formula & symmetry & system & method & remark & result \\
\hline
interface between NiAl (110) and MgSiN$_2$ (100) & - & - & ML-r²SCAN+rVV10 & this method failed a lab check & ideal work of separation 2.00 J m-2 \\
GeTe (111) (Fm$\bar{3}$m) deposited on PbSe (110) (Fm$\bar{3}$m) & - & - & ML-r²SCAN+rVV10 with HSE06 band edges & - & VBO (film relative to the substrate) 0.71 eV \\
Ir$_2$VTbSbAs & P$\bar{4}$m2, no. 115 & temperature: 300 & ML-DFT-r2SCAN & - & average LTC at room temperature excluding isotope scattering, from r2SCAN Boltzmann transport calculations 7.1 W/(m·K) \\
Co$_2$MgS$_4$(111) slab & Fd$\bar{3}$m, no. 227 & - & ML-r²SCAN+rVV10 & - & ionization potential 4.15 eV \\
PrYMg4 & Cmcm & Mg and Y on each other's sites, charge: 0 & ML-DFT-r2SCAN & - & formation energy of a pair of neighbouring anti-site defects 0.55 eV \\
a-Se$_{0.47}$Te$_{0.28}$P$_{0.25}$ & - & - & ML-r²SCAN+rVV10 & a learned potential made the glass & mass density (ρ) 4.40 g cm⁻³ \\
Ag$_2$NiB$_2$O$_6$ & C2/m, no. 12 & - & ML-r²SCAN+U & - & valence-band hole effective mass 1.75 m₀ \\
amorphous SiO$_2$–HfO$_2$ dielectric stack incorporating a layer of B–Nb–O with cation fractions of 75% B and 25% Nb & - & - & ML-DFT-r2SCAN & a learned potential made the glass; this method failed a lab check; the HfO2 is largely crystalline & threshold voltage shift ΔV$_{th}$ -0.137 V \\
amorphous Ge22Si7Se71 & - & - & ML-r²SCAN+rVV10 & a learned potential made the glass & energy of formation -0.21 eV per atom \\
MoPd$_4$(100) slab & C2/c, no. 15 & - & ML-RPBE & - & surface energy per unit area 1.48 J m-2 \\
MgZn2Ag4Ge2S9 & Cm & F on S's site & ML-r²SCAN with HSE06 band edges & further charges may be stable & (0/−1) acceptor level above the valence band 1.27 eV \\
Sr2ZrSnC3N8 & Cc & - & ML-evGW0 & - & estimated E$_g$ 4.15 eV \\
Fd-3m MgAl2O4(110) on P-3m1 CaCd2Sb2(01-11), fit 2 & - & - & ML-r²SCAN+rVV10 & this method failed a lab check & ideal work of separation 0.83 J m-2 \\
RbCl (100) (Fm$\bar{3}$m) deposited on Li$_2$O (111) (Fm$\bar{3}$m), coincidence cell 2 & - & - & ML-r²SCAN+rVV10 with HSE06 band edges & - & VBO (film relative to the substrate) -2.27 eV \\
CsMgAsCl6 & P312 & - & ML-r²SCAN+rVV10 & - & valence-band hole effective mass 19.8 m₀ \\
Al$_6$Sc$_5$Y & Immm, no. 71 & - & ML-DFT-r2SCAN & - & ħω_p 3.28 eV \\
Bi$_2$Se$_3$ (0001) (R$\bar{3}$m) deposited on AuBr (001) (P4$_2$/ncm) & - & - & ML-r²SCAN+rVV10 with HSE06 band edges & - & VBO (film relative to the substrate) 0.01 eV \\
CuAs$_5$O$_{12}$ & C2, no. 5 & - & ML-r²SCAN+U & - & shear modulus G 27.8 GPa \\
HfTh$_3$O$_8$ & P2$_1$/c, no. 14 & point defect $\mathrm{N_{i}}$ & an ML model of the study of a defect (r²SCAN, against HSE06's band edges) & further charges may be stable & defect formation energy (DFE) with E$_F$ at the center of the band gap, under defect-favoring growth conditions 4.57 eV \\
VFe$_4$Se$_4$ & Cmc2$_1$, no. 36 & - & ML-DFT-r2SCAN & - & E$_f$ -0.41 eV per atom \\
amorphous Al27Mg25Sr25Se23 oxide & - & - & ML-DFT-HSE06 & a learned potential made the glass & estimated electronic band gap taking tail states into account 4.72 eV \\
Co$_{0.53}$Nb$_{0.43}$C$_{0.04}$ metallic glass (2.563 g/cm3) & - & - & ML-r²SCAN+rVV10 & a learned potential made the glass & energy of formation 0.21 eV per atom \\
MgFr$_2$GeS$_4$ & Pc, no. 7 & - & ML-DFT-r2SCAN & - & low-frequency dielectric constant 7.6 \\
CdLiSO$_4$F & R3, no. 146 & - & ML-DFT-HSE06 & - & estimated E$_g$ 5.78 eV \\